Properties predicted by machine learning (not simulated directly):

Crystal & Symmetry & Case & Functional & Remark & Result \\
\hline
amorphous GeYOxNy (Ge:Y = 86:14, O:N = 70:30) & - & - & ML-r2SCAN meta-GGA & a learned potential made the glass & ΔEf -1.79 eV/atom \\
amorphous La46Hf30Cu24 oxide & - & - & ML-r2SCAN+rVV10 & a learned potential made the glass & energy of formation -3.31 eV/atom \\
BaFeSb2 & Cmcm & - & ML-r2SCAN meta-GGA & - & electron-phonon resistivity at 300 K 81 μΩ cm \\
amorphous Ge34Te41Se25 & - & - & ML-r2SCAN+rVV10 & a learned potential made the glass & material density 4.99 g/cm³ \\
AgV2O6 & P-1 & at 300 K & ML-r2SCAN+U & - & lattice thermal conductivity κ_pure of isotopically pure material 5.4 W/m-K \\
amorphous Ga14In8Se46Te32 & - & - & ML-r2SCAN+rVV10 & a learned potential made the glass & material density 5.21 g/cm³ \\
Bi(0001)/LiTaO3(10−10) (lithium niobate structure) & - & - & ML-r2SCAN+rVV10 with HSE06 band edges & - & n-type Schottky barrier height 1.58 eV \\
Sr10(PO4)6Se & P-3 & at 300 K & ML-r2SCAN meta-GGA & - & lattice thermal conductivity κ_pure of isotopically pure material 0.91 W/m-K \\
(111) NiRhSn2 surface & Pmc21 & - & ML-r2SCAN meta-GGA & - & work function Φ 4.46 eV \\
amorphous Al32Ga9Se59 & - & - & ML-r2SCAN+rVV10 & a learned potential made the glass & material density 3.98 g/cm³ \\
amorphous In0.65Al0.22Zn0.13O1.435 & - & - & ML-r2SCAN+rVV10 & a learned potential made the glass & material density 6.03 g/cm³ \\
film of cubic AlAs(110) on orthorhombic Si2N2O(110) & - & - & ML-r2SCAN+rVV10 with HSE06 band edges & - & valence-band edge of the film above that of the substrate 1.81 eV \\
Sr3SnSe & Pm-3m & interstitial Se (Se(i)) diffusion, path: the easiest & ML-r2SCAN+rVV10 on a learned potential's paths & - & activation energy for migration 0.60 eV \\
VIr3/H-terminated diamond(111) & - & - & ML-r2SCAN with HSE06 band edges & this method failed a lab check & n-type Schottky barrier height 4.60 eV \\
CdMgF4 & Cmc21 & - & ML-r2SCAN+U and HSE06 & - & ion-clamped dielectric constant 2.17 \\
Rb6CaCl8 & R-3 & - & ML-r2SCAN+rVV10 & - & hole effective mass 15.2 m_0 \\
amorphous SiZrOxNy (Si:Zr = 80:20, O:N = 50:50) & - & - & ML-r2SCAN+rVV10 & a learned potential made the glass & energy of formation -2.05 eV/atom \\
Sr2RhPd6 & P-3m1 & - & ML-r2SCAN meta-GGA & - & bulk modulus K 111 GPa \\
hexagonal Zr(0001) grown on trigonal BaMg2Bi2(0001) & - & - & ML-r2SCAN+rVV10 & this method failed a lab check & W_sep 1.79 J/m2 \\
YSeS & Pnma & calculated at 300 K & ML-r2SCAN meta-GGA & - & lattice thermal conductivity κ_pure of isotopically pure material 2.28 W/m-K \\
(010) Ca3Mn2V3In6Rh3 surface & Pm & - & ML-r2SCAN meta-GGA & - & CO adsorption energy (r2SCAN) -1.95 eV \\
amorphous SiMgOxNy (Si:Mg = 88:12, O:N = 63:37) & - & - & an ML model of a learned potential & - & mass density ρm 2.64 g/cm³ \\
film of antifluorite Na2Te(110) on orthorhombic PbZrO3(100) & - & - & ML-r2SCAN+rVV10 with HSE06 band edges & - & valence-band edge of the film above that of the substrate 0.60 eV \\
1L-MoSi2N4 contacted by Td-WTe2 & - & - & ML-r2SCAN+rVV10 & - & Wad (unrelaxed) 0.26 J/m2 \\